Provenance: each value below was estimated by a machine-learned model emulating the named method, and none was calculated or measured. Some random noise has been added.

The trapping energy (energy released when the neutral cluster binds one more neutral interstitial) that ML-estimated DFT-HSE06 assigns to an extra Ta atom between lattice sites bound to a monovacancy with three Be substituted in its first shell in diamond cubic Si (Fd-3m) is 2.6 eV.
Checked the ML-estimated DFT-HSE06 neutral-interstitial binding energy for a vacancy decorated with two Mg on adjacent substitutional sites in diamond-cubic Ge (Fd-3m) after capturing the Mn interstitial and got 2.15 eV.
The binding energy E$_b$ for neutral pair from neutral constituents (positive means attraction) for a nearest-neighbor Sn$_{\mathrm{Ge}}$–C$_{\mathrm{i}}$ pair in diamond-cubic germanium (Fd$\bar{3}$m), according to ML-estimated DFT-HSE06, is 0.4 eV.
The ML-estimated DFT-HSE06 result for the sequential binding energy (energy with which the preformed neutral cluster holds one further neutral interstitial) of the complex formed when an interstitial Fe atom joins a single In4V defect in Si (silicon) is 2.0 eV.
For substitutional H on the Si site neighboring substitutional Ta on the Ge site in zincblende SiGe (No. 216, ordered arrangement of the alloy atoms), ML-estimated DFT-HSE06 gives the association energy for neutral pair from neutral constituents (> 0 is attractive) as 2.8 eV.
At the ML-estimated DFT-HSE06 level, the binding energy of the complex for neutral pair from neutral constituents (energy cost of separating the pair) for a pair made of substitutional In and substitutional Re (In_Si–Re_Si) in silicon-I is about 0.1 eV.
Density functional theory with ML-estimated DFT-HSE06 puts the incremental interstitial binding energy for a vacancy with two N on neighbouring lattice sites in diamond cubic Si (Fd-3m) after capturing one Mn atom in an interstitial position (remark: all defects neutral) at about 2.09 eV.
Using ML-estimated DFT-HSE06, we find that the binding energy (positive if they attract) (between neutral defects) for a substitutional sulfur dopant neighboring a substitutional vanadium dopant in α-Ge is 1.4 eV.
In the ML-estimated DFT-HSE06 description of a sulfur–phosphorus defect pair (S_Ge–P_Ge) in zincblende Si0.5Ge0.5 (an ordered alloy), the complex binding energy (neutral defects, positive if bound) is 0.27 eV.
Question: For a single Te2V defect in Ge after capturing one Zn atom in an interstitial position (remark: all defects neutral), what is the incremental interstitial binding energy in ML-estimated DFT-HSE06? Answer: 3.4 eV.
Within the ML-estimated DFT-HSE06 approximation, the binding energy (positive if they attract) (between neutral defects) for Fe on Ge's site next to interstitial Mo in diamond-cubic Ge (Fd-3m) takes the value 2.3 eV.
Checked the ML-estimated DFT-HSE06 binding energy (positive if they attract) (between neutral defects) for a Re–Cu defect pair (Re(Ge)–Cu(i)) in Ge and got 2.0 eV.
In this work, the binding energy (positive if they attract) (between neutral defects) for Ru_Si–Ru_Si in zinc-blende SiGe (#216, an ordered alloy) at the ML-estimated DFT-HSE06 level is about 0.5 eV.
Here the binding energy (positive if they attract) (between neutral defects) for interstitial C next to interstitial Mo in diamond cubic Si (Fd-3m) is given by ML-estimated DFT-HSE06 as about 1.4 eV.
